Surrogate-model predictions

| compound | system | method | result |
|---|---|---|---|
| Si | nearest-neighbor Coᵢ–C_Si pair | ML-HSE06 | pair binding energy (energy released on pairing) for (C_Si-Coᵢ)¹⁺ from C_Si⁰ + Coᵢ¹⁺ -0.11 eV |
| 4H-CSi | nearest-neighbor K_Si–Al_C pair | surrogate HSE06 | pair binding energy (energy released on pairing) for (Al_C-K_Si)²⁺ from Al_C¹⁺ + K_Si¹⁺ 2.96 eV |